# Neural-network predictions

Formula, Space group, System, Theory, Remark, Result
copper cadmium gallium sulfide CuCdGaS3, "Cm, #8", Ho at the Ga position, ML-HSE06, further charges may be stable; 4f levels left out, transition level above valence band (+1/0) 0.01 eV
strontium chromium niobium telluride Sr2Cr3Nb2Te2, "I4/mmm, #139", (301)-oriented surface, ML-r²SCAN, -, surface energy 0.87 J/m²
Ca14Hf2Mg2ZrCu, Pmmm, -, ML-r²SCAN, -, formation energy 0.07 eV per atom
glassy Si23.9B9.8Na2.5O63.8, -, -, ML-r2SCAN+rVV10, a learned potential made the glass, formation energy -2.84 eV/atom
amorphous Ti oxynitride with 52% N, -, -, ML-r2SCAN+rVV10, a learned potential made the glass, formation energy -2.25 eV/atom
iron fluoride FeF3, "P21/m, #11", -, ML-HSE06, -, electronic permittivity 2.52
PdCuSn, I4mm, (110) surface, ML-r2SCAN+rVV10, -, surface energy 1.04 J/m²
Nb17In3CuB2C9, C2/m, -, ML-r²SCAN, -, estimated band gap 0.00 eV
amorphous Ge47As23Se30, -, -, ML-r²SCAN, a learned potential made the glass, static dielectric constant 20.2
"In0.6875Al0.3125P/Al0.4375Ga0.5625As0.75P0.25 interface, coherently strained to (001)-oriented GaAs", -, -, ML-HSE06 with spin–orbit coupling, this method failed a lab check, electron barrier from the first layer into the second 0.01 eV
PaRe7C28Cl8O30, "P1, #1", -, ML-HSE06, -, estimated band gap 2.83 eV
Pnnm FeP2(010) on P63/mmc SrCuAs(0001), -, -, ML-r2SCAN+rVV10, this method failed a lab check, work of separation 1.18 J/m²
Ho3Er3Cu4Si8, P2/m, -, ML-r²SCAN, -, plasma frequency 2.98 eV
titanium gallium silicide Ti2GaSi3, "Pmma, #51", -, ML-PBEsol, -, resistivity at 300 K 20.7 μΩ cm
NiAl(110)/Hf-ended SrHfO3(101) (orthorhombic perovskite type) stack, -, -, ML-r2SCAN+rVV10, this method failed a lab check, work of separation 1.50 J/m²
zirconium cadmium nitride Zr6CdN, "R-3, #148", -, ML-r²SCAN, -, bulk modulus 109 GPa
LaC2 on SiGe(110), -, -, ML-r²SCAN, -, interface energy 0.06 J/m²
1L-SnSe2 in contact with CoSi2(111), -, -, ML-r2SCAN+rVV10 with HSE06 band edges, this method failed a lab check, electron barrier -0.02 eV
AgIn5Se8(001) (P-42m) on AgAlO2(10-10) (P63/mmc), -, -, ML-r2SCAN+rVV10, this method failed a lab check, work of separation 0.48 J/m²
Sr4TbSbAs3, "Pm-3m, #221", (211)-oriented surface, ML-r2SCAN+rVV10, -, surface energy 0.68 J/m²
Sr16Sn7Hg2Ge7O48, "Cmc21, #36", at T = 300 K, ML-r²SCAN, -, isotopically pure lattice thermal conductivity 1.66 W/(m K)
Ti3AlMo2Pd2 intermetallic, "P-3c1, #165", -, ML-r²SCAN, -, formation energy -0.44 eV per atom
Na3TaO4, Pnma, (210) surface, ML-r2SCAN+rVV10, -, surface energy 0.59 J/m²
amorphous N52Si48 oxide, -, -, ML-r²SCAN, a learned potential made the glass, static dielectric constant 5.41